formula & symmetry & case & theory & remark & result \\
\hline
rhombohedral Nd$_5$OPb$_{15}$Tl$_7$ (21$\bar{3}$1) & R3m, no. 160 & - & ML-r2SCAN+rVV10 & - & surface energy per unit area 0.63 J/m^2 \\
orthorhombic OPt & P2$_1$2$_1$2$_1$, no. 19 & - & ML-HSE06 hybrid DFT & - & ε$_s$ 12.3 \\
monolayer MoSi2N4 on NbN(100) & - & - & ML-r2SCAN+rVV10 & - & unrelaxed interfacial cleavage energy 0.66 J/m^2 \\
Ruddlesden–Popper K$_2$O$_7$SrTa$_2$ & - & point defect $\mathrm{Va_{O}}$, in the growth regime where the defect forms most readily & ML-r2SCAN with HSE06 band edges & further charges may be stable & formation energy with the Fermi level at midgap -2.17 eV \\
ZrNbW & Imma & - & ML-r2SCAN meta-GGA & - & ΔH$_f$ -0.02 eV atom⁻¹ \\
amorphous Si61Ge21S18 & - & - & ML-r2SCAN meta-GGA & a learned potential made the glass & low-frequency dielectric constant 14.3 \\
monoclinic Ca$_2$Cu$_2$In & C2/c, no. 15 & - & ML-r2SCAN meta-GGA & - & K$_0$ 51.3 GPa \\
orthorhombic SrSn(010)/rhombohedral SrZrN$_2$(10$\bar{1}$4) stack & - & - & ML-r2SCAN+rVV10 & this method failed a lab check & work of interfacial separation 0.72 J/m^2 \\
hexagonal NbB$_2$(10$\bar{1}$1)/orthorhombic TiGe$_2$(111) stack & - & - & ML-r2SCAN+rVV10 & this method failed a lab check & work of interfacial separation 2.06 J/m^2 \\
hexagonal Hf$_3$Ir$_2$Sn (10$\bar{1}$0) & P6$_3$/mmc, no. 194 & - & ML-RPBE & - & RPBE adsorption energy of H -0.66 eV \\
hexagonal Sc$_6$Si$_6$Zr & P6/mmm, no. 191 & - & ML-r2SCAN meta-GGA & - & estimated electronic band gap 0.00 eV \\
Al–Ba–Zn–Sr–O glass (14.4 at.% Al, 14.4 at.% Ba, 9.7 at.% Zn, 7.9 at.% Sr and 53.6 at.% O) & - & - & ML-r2SCAN with HSE06's shift & a learned potential made the glass; this method failed a lab check & estimated optical band gap E$_g$ from the Tauc plot 4.02 eV \\